Estimates, from a fitted model

For each compound: ML-estimated band gap [eV]; ML-estimated rigidity modulus [gigapascals]
Tl<sub>3</sub>SBr 1.36, 9
Ca<sub>2</sub>YInSe<sub>5</sub> 2.35, 23
MoS<sub>1.9</sub>O<sub>0.1</sub> 1.90, 40
CTe<sub>2</sub> (Cmce) 1.66, 4.7
NaPSe<sub>2</sub> 2.07, 11
Sn<sub>0.97</sub>Cu<sub>0.03</sub>S<sub>2</sub> (P-3m1) 2.01, 21
CsGdMgSe<sub>3</sub> (Cmcm) 3.20, 15
Cu<sub>0.88</sub>Ga<sub>0.7742</sub>In<sub>0.0408</sub>Ge<sub>0.17</sub>S<sub>2</sub> 2.13, 34
Ag<sub>2</sub>MnSe<sub>4</sub>Si 2.10, 15
Co(NOS)2 2.76, 14
Na<sub>0.9</sub>Rb<sub>0.1</sub>InO<sub>2</sub> 3.88, 59
Al<sub>0.26</sub>In<sub>0.74</sub>P 2.01, 37
Cu2O0.83N0.17 2.27, 11
La<sub>0.85</sub>Ga<sub>0.15</sub>N<sub>0.94</sub> 1.49, 53
Ba<sub>9</sub>Bi<sub>10</sub>O<sub>24</sub> 2.80, 25
SnIn<sub>6</sub>Te<sub>10</sub> 0.95, 13
WAg<sub>2</sub>Br<sub>4</sub>O<sub>2</sub> 2.51, 7.2
Rb<sub>2</sub>Na<sub>2</sub>Nb<sub>2</sub>SCl<sub>18</sub> 2.50, 6.6
SrZr0.01Ti0.99N2 1.62, 55
Hf<sub>0.6</sub>Yb<sub>0.4</sub>O<sub>1.909</sub> 4.03, 90
Ag2CdTiS4 (Pmn21) 1.98, 14
Bi<sub>2</sub>Se<sub>1.43</sub>Te<sub>1.57</sub> (R-3m) 0.23, 19
K<sub>7</sub>CeMg<sub>3</sub>Zr<sub>6</sub>Se<sub>20</sub> 1.60, 17
Mg<sub>0.1</sub>Fe<sub>0.9</sub>NiW<sub>3</sub>O<sub>8</sub> 1.20, 69
KPrMnO<sub>3</sub> 2.69, 45
Y<sub>0.75</sub>Dy<sub>0.25</sub>O<sub>1.4</sub>H<sub>0.2</sub> 4.71, 69
RbDyTlO<sub>5</sub>Cl 3.40, 21
Li<sub>2</sub>CeV<sub>2</sub>O<sub>8</sub> 2.35, 33
Zn1.1Cu1.8525Ag0.0975Sn0.96Se4 1.02, 25
Ga<sub>2</sub>Te<sub>2.7</sub>BSe<sub>0.3</sub> 1.53, 19
HoV<sub>0.75</sub>P<sub>0.25</sub>O<sub>4</sub> 3.72, 55
Ni(AlSe<sub>2</sub>)<sub>2</sub> 1.32, 21